Estimates from a network trained on simulations

ML-r2SCAN+rVV10 run on Li2Te3PdPt3Cl10 (P4/mmm), at 300 K finished: median mean free path of heat-carrying phonons = 25 nm
ML-r2SCAN run on orthorhombic Ag3CaSc2 (Cmmm, No. 65) finished: plasmonic quality factor −ε1/ε2 at 633 nm = 0.5
ML-r2SCAN run on Cu4SnGa (R-3c) finished: interband contribution to ε2 at 0.75 eV = 69
ML-r2SCAN run on orthorhombic Mg4NiY (Cmcm, No. 63) finished: ρ·λ = 15 ×10⁻¹⁶ Ω m²
ML-r2SCANh run on rhombohedral GaCoLa2O6 (R-3, No. 148) finished: volume per atom = 11 A^3/atom
ML-r2SCAN run on tetragonal Al5Cu2Ni3 (P4/mmm, No. 123) finished: spectral width of the hyperbolic regime = 0.00 eV
ML-r2SCAN run on cubic AlCo4Zr (F-43m, No. 216) finished: interband contribution to ε2 at 1 eV = 49
ML-r2SCAN run on rhombohedral CoRuF6 (R-3, No. 148) finished: electron density-of-states effective mass = 19 m_0
ML-HSE06 run on Sn2Se3Te (Pm) finished: optical reflectivity at photon energies below Eg = 0.27
ML-r2SCAN+rVV10 run on P-3m1 AgScSe2(10-10) with a R-3m PtCoO2(0001) overlayer finished: shortest nearest-neighbor distance across the interface = 2.4 Å
ML-r2SCAN run on monoclinic Pt2Co5Sb (C2/m, No. 12) finished: 450 nm reflectance = 57 %
ML-r2SCAN run on monoclinic SrZnAgAs3Pd4 (Cm, No. 8) finished: P-wave velocity VP = 4.0 km/s
ML-r2SCAN+rVV10 run on PtOS (P3m1) finished: Poisson's ratio σ = 0.24
ML-PBEsol run on rhombohedral Sc7GdO4 (R3m, No. 160) finished: magnetic moment = 0.01 μ_B/atom
ML-r2SCAN run on tetragonal Cu2LaO4 (I41/a, No. 88) finished: vibrational contribution to the free energy at 200 K = 49 meV atom⁻¹
ML-r2SCAN+rVV10 run on amorphous Lu82H18 at 2.129 g/cm³ (remark: a learned potential made the glass) finished: bond length (mean) = 2.83 Å
ML-r2SCAN with HSE06 band edges run on Li3PSe3S (C2/c), Br on S's site, in the growth that favours it most (remark: further charges may be stable) finished: charge-state +1 formation energy (EF at the VB maximum) = 0.3 eV
ML-r2SCAN run on tetragonal AuNi5Fe6Zn5 (P4mm, No. 99) finished: optical absorption per unit volume of a small spherical particle in water between 700 and 1350 nm = 4.9 μm²/μm³
ML-r2SCAN run on tetragonal LaLu2O2 (I4/mmm, No. 139) finished: optical absorption per unit volume of a small spherical particle in water between 400 and 700 nm = 35 μm²/μm³
ML-r2SCAN run on orthorhombic BaSiN2 (Cmce, No. 64) finished: hole polaron binding energy = 142 meV
ML-r2SCAN run on cubic AlTa3C4 (Pm-3m, No. 221) finished: ZPVE = 73 meV atom⁻¹
ML-r2SCAN run on Zr9Sc3Au8 (I4mm) finished: 633 nm reflectance = 56 %
ML-r2SCAN run on hexagonal HfBaSi3O9 (P-6c2, No. 188) finished: vibrational contribution to the free energy at 50 K = 87 meV atom⁻¹
ML-r2SCAN run on tetragonal Co2YGe2 (I4/mmm, No. 139) finished: ZPVE = 35 meV atom⁻¹